Estimates for ideal, clean interfaces

ML-estimated r2SCAN+rVV10 run on Mo(110)–MoN(0001) interface (remark: this method has passed no lab check, and failed one on pairs that react) finished: interfacial work of separation = 4.9 J m⁻²
ML-estimated r2SCAN+rVV10 run on P-3m1 PtSe2(0001) on Pm-3m MgPd(110) finished: interfacial work of separation = 1.26 J m⁻²
ML-estimated r2SCAN+rVV10 run on Pd₃B(110) on top of ZrGeO₄(001) (remark: this method failed a lab check: work of separation) finished: interfacial work of separation = 1.34 J m⁻²
ML-estimated r2SCAN+rVV10 run on Ni₃Se₂(101̄1) on top of cubic GaN(110) (remark: this method failed a lab check: work of separation) finished: interfacial work of separation = 0.89 J m⁻²
ML-estimated r2SCAN+rVV10 run on In(101) on top of SrAl₄O₇(110) (remark: this method failed a lab check: work of separation) finished: interfacial work of separation = 1.01 J m⁻²
ML-estimated r2SCAN+rVV10 run on Ir(100) on top of CuAl₂(101) finished: interfacial work of separation = 5.31 J m⁻²
ML-estimated r2SCAN+rVV10 run on Hf₂Si(001) on top of PrOI(001) (remark: this method failed a lab check: work of separation) finished: interfacial work of separation = 0.69 J m⁻²
ML-estimated r2SCAN+rVV10 run on ScGe₂(021) on top of LaYO₃(100) (remark: this method failed a lab check: work of separation) finished: interfacial work of separation = 1.34 J m⁻²
ML-estimated r2SCAN+rVV10 run on Sc₂O₃(100) on top of AuI(001) finished: interfacial work of separation = 0.55 J m⁻²
ML-estimated r2SCAN+rVV10 run on Yb(111) on top of TiO(201̄) finished: interfacial work of separation = 1.39 J m⁻²
ML-estimated r2SCAN+rVV10 run on Pt(111) on top of InTe(111) finished: interfacial work of separation = 2.53 J m⁻²
ML-estimated r2SCAN+rVV10 run on IrO₂(110) on top of RbN₃(001) (remark: this method failed a lab check: work of separation) finished: interfacial work of separation = 1.49 J m⁻²
ML-estimated r2SCAN+rVV10 run on WB(001) on top of Ta₂Ni(101) finished: interfacial work of separation = 5.08 J m⁻²
ML-estimated r2SCAN+rVV10 run on Li(110) on Sc2Si2O7(110) (thortveitite structure) (remark: this method failed a lab check: a work of adhesion's change between two substrates) finished: interfacial work of separation = 1.08 J m⁻²
ML-estimated r2SCAN+rVV10 run on SmRh(110) on top of NbIr(100) finished: interfacial work of separation = 3.82 J m⁻²
ML-estimated r2SCAN+rVV10 run on ZrAl₃(001) on top of Ti₈C₅(011̄2) finished: interfacial work of separation = 2.65 J m⁻²
ML-estimated r2SCAN+rVV10 run on P6/mmm YCu5(0001) on P63/mmc CrSb(0001) finished: interfacial work of separation = 2.15 J m⁻²
ML-estimated r2SCAN+rVV10 run on NiGe(011) on top of Cu₃Sn(001) finished: interfacial work of separation = 2.09 J m⁻²
ML-estimated r2SCAN+rVV10 run on Ir₂P(110) on top of CuInSe₂(110) (remark: this method failed a lab check: work of separation) finished: interfacial work of separation = 1.81 J m⁻²
ML-estimated r2SCAN+rVV10 run on Fm-3m NbC(100) on Fm-3m Ni(111) finished: interfacial work of separation = 3.06 J m⁻²
ML-estimated r2SCAN+rVV10 run on Cr₂AlC(0001) on top of ScSe(100) finished: interfacial work of separation = 2.29 J m⁻²
ML-estimated r2SCAN+rVV10 run on NbAu₂(112̄0) on top of TaC(100) finished: interfacial work of separation = 2.66 J m⁻²
ML-estimated r2SCAN+rVV10 run on CuPN₂(110) on top of AgCu₂PS₄(010) finished: interfacial work of separation = 0.83 J m⁻²
ML-estimated r2SCAN+rVV10 run on Ag₃Sn(100) on top of PtS₂(0001) (remark: this method failed a lab check: work of separation) finished: interfacial work of separation = 0.77 J m⁻²
ML-estimated r2SCAN+rVV10 run on HfN(100) on top of PdHg(101) finished: interfacial work of separation = 2.29 J m⁻²
ML-estimated r2SCAN+rVV10 run on ZrW₂(110) on top of InSb(110) (remark: this method failed a lab check: work of separation) finished: interfacial work of separation = 2.76 J m⁻²
ML-estimated r2SCAN+rVV10 run on Cu₂CdGeTe₄(110) on top of PbS(110) finished: interfacial work of separation = 0.72 J m⁻²
ML-estimated r2SCAN+rVV10 run on TmIn₃(111) on top of Ag(111) finished: interfacial work of separation = 1.82 J m⁻²
ML-estimated r2SCAN+rVV10 run on K₂PdCl₆(111) on top of CaI₂(0001) finished: interfacial work of separation = 0.17 J m⁻²
ML-estimated r2SCAN+rVV10 run on Ca(111)–NaCl(110) interface (remark: this method failed a lab check: a work of adhesion's change between two substrates) finished: interfacial work of separation = 0.51 J m⁻²
ML-estimated r2SCAN+rVV10 run on I4/mmm Sr2TiO4(001) on P21/m Bi2In4S9(100) finished: interfacial work of separation = 0.52 J m⁻²
ML-estimated r2SCAN+rVV10 run on Bi₃Se₄(0001) on top of PdCu₃(111) finished: interfacial work of separation = 1.63 J m⁻²